CoAl (110)/rutile-type SiO$_2$ (110) by ML-r2SCAN+rVV10 (remark: this method failed a lab check) => separation work 1.11 J m⁻²
1L BiOBr/Cr (110) by ML-r2SCAN+rVV10 with HSE06 band edges (remark: this method failed a lab check) => E$_c$ − E$_F$ at the interface -0.58 eV
BiSc3Se2 (space group C2/m) by ML-r2SCAN+rVV10 => modulus of rigidity (G) 43.3 GPa
Ag2GaBTe4 (space group I-4) by ML-HSE06+SOC => electron effective mass m* 0.168 m₀
Bi4 Ni3 Th3 (space group No. 220) by ML-r²SCAN => modulus of rigidity (G) 52 GPa
Cl21 F3 Pb10 Sn2 (space group No. 1) by ML-r2SCAN+rVV10 => hole eff. mass 4.3 m₀
Hf in Ag at 800 K by ML-r²SCAN => grain boundary segregation free energy -0.08 eV
CsLaCeCuS4 (space group Cmcm) by ML-r2SCAN and r2SCAN+rVV10 => static relative permittivity 12.2
film of a-La$_{0.6}$Zr$_{0.4}$O$_{1.7}$ on GaAs by ML-r2SCAN with hybrid band edges (remark: a learned potential made the glass; this method failed a lab check) => CBO (La$_{0.6}$Zr$_{0.4}$O$_{1.7}$ relative to GaAs) 1.95 eV
Ca5Ag3 on 3C-SiC(110) by ML-r2SCAN with HSE06 band edges (remark: this method failed a lab check) => E$_c$ − E$_F$ at the interface 0.74 eV
amorphous La$_{21.4}$Zr$_{10}$Ti$_{5.5}$O$_{63.1}$ by ML-r2SCAN+rVV10 (remark: a learned potential made the glass) => formation energy per atom -3.70 eV/atom
amorphous N52La33Sc15 oxynitride with 14% N by ML-HSE06 (remark: a learned potential made the glass) => predicted band gap including tail states 4.13 eV
Y1 Zn13 (space group No. 226), neutral vacancy on the Zn sublattice, μ_Zn at the Zn-rich limit by ML-r²SCAN => defect formation energy 0.44 eV
β-Al$_{0.75}$In$_{0.25}$GaO$_3$/β-(Al$_{0.375}$Ga$_{0.625}$)$_2$O$_3$ interface, coherently strained to ($\bar{2}$01)-oriented β-Al$_{0.25}$In$_{0.25}$Ga$_{1.5}$O$_3$ by an ML model of a dielectric-dependent hybrid+SOC (remark: this method failed a lab check) => CBO (β-Al$_{0.75}$Ga$_{1.25}$O$_3$ relative to β-Al$_{0.75}$In$_{0.25}$GaO$_3$) 0.01 eV
Al2 Ca2 O5 (space group No. 46), Si atom occupying an Al lattice site by ML-r2SCAN with HSE06 band edges (remark: further charges may be stable) => donor level (+1/0) above E$_v$ 4.77 eV
Re$_3$Ru gate on a-HfO$_2$ by ML-r²SCAN (remark: a learned potential made the glass) => W$_{sep}$ (unrelaxed) 2.41 J m⁻²
K(110) on ZrO2(110) (polar orthorhombic hafnia structure) by ML-r2SCAN+rVV10 with HSE06 band edges => E$_c$ − E$_F$ at the interface 1.02 eV
C$_9$H$_{16}$N$_2$O$_6$ (space group No. 9) by ML-r2SCAN+rVV10 => K$_0$ 19.3 GPa
Co1 Fe1 Li1 Mg2 S5 (space group No. 1) by ML-r²SCAN => static relative permittivity 8.2
CaMg8Cd3Te12 (space group P1) by ML-DD-r2SCANH with spin-orbit coupling => predicted E$_g$ 3.20 eV
Ag$_3$Mg gate on a-ZrO$_2$ by ML-r²SCAN (remark: a learned potential made the glass) => W$_{sep}$ (unrelaxed) 1.38 J m⁻²
fluorite-type PrH$_2$ (111)/trigonal BaZnO$_2$ (01$\bar{1}$2) junction by ML-r2SCAN+rVV10 (remark: this method failed a lab check) => ideal work of separation (W$_{sep}$) 1.40 J m⁻²
GaSb/In0.3125Al0.6875As0.75P0.25 on GaAs0.375Sb0.625(110) by ML-HSE06+SOC (remark: this method failed a lab check) => CBO (In$_{0.3125}$Al$_{0.6875}$As$_{0.75}$P$_{0.25}$ relative to GaSb) -0.07 eV
Ag1 O1 Rb3 (space group No. 194) by ML-r2SCANh (remark: without LO-TO splitting) => maximum zone-center phonon frequency (no LO-TO splitting) 356 cm⁻¹